Surrogate-model predictions for materials that may not exist (not first-principles results):

Pr2Sn3ZnGe4 [P-4m2] was studied in ML-DFT (r2SCAN), where its highest plasma frequency equals 5.47 eV. CaYIr2Al4 [Amm2] was studied in ML-DFT (r2SCAN), where its highest plasma frequency equals 4.84 eV. Within ML-DFT (r2SCAN), Nb12InSi3 [Pmmm] is found to have a highest plasma frequency of 3.27 eV. BaCo2GaGe [P4/nmm] was studied in ML-DFT (r2SCAN), where its highest plasma frequency equals 2.98 eV.